Estimates from a network trained on simulations (not first-principles results):

CaZnGaAg₆ in Imm2 / ML-DFT (r2SCAN) / shear modulus: 21.2 GPa
Ba₂Co₂Se₅ in P6₃/mmc / ML-r2SCAN+rVV10 / shear modulus: 21.9 GPa
CaPt4Sn in F-43m / ML-DFT (r2SCAN) / shear modulus: 48.2 GPa
Sr₃Ni₂Al₇ in R-3m / ML-DFT (r2SCAN) / shear modulus: 46.1 GPa